Properties predicted by machine learning for known or invented materials

With ML-r2SCAN meta-GGA, we obtain for MoPdRu (Imm2) an rms electron group velocity at EF of 5.16 ×10⁵ m/s. Calculations on Zn12Si12AgAu2 (R3m) with ML-r2SCAN meta-GGA yield an rms electron group velocity at EF of 6.24 ×10⁵ m/s.